Estimated by a model fitted to DFT

According to surrogate r2SCAN+rVV10, Au (001)/Sr-ended orthorhombic perovskite-structured SrZrO3 (101) (remark: this method failed a lab check: a work of adhesion's change between two substrates) has a W_sep of 0.9 J/m2.
At the surrogate r2SCAN+rVV10 level, P63/mmc Ti2GaC(0001) on Pnma NaMgF3(001) (remark: this method failed a lab check: work of separation) shows a W_sep of 1.2 J/m2.
At the surrogate r2SCAN+rVV10 level, a film of TiSi2 (010) [Cmcm] on NiSi3P4 (102) [I-42m] (remark: this method failed a lab check: work of separation) shows a W_sep of 2.5 J/m2.
At the surrogate r2SCAN+rVV10 level, P42/nmc ZrO2(100) on R-3m CsICl2(10-11) shows a W_sep of 0.8 J/m2.